{"compound": "Mg₄Te₄Ru₃PtO₂₄", "space_group": "No. 111", "method": "ML-r²SCAN", "incompressibility [GPa]": 175}
{"compound": "MnV₃(PO₄)₄", "space_group": "No. 6", "method": "ML-r²SCAN", "remark": "without LO-TO splitting", "highest phonon wavenumber at q = 0 (without LO–TO splitting) [cm⁻¹]": 1182}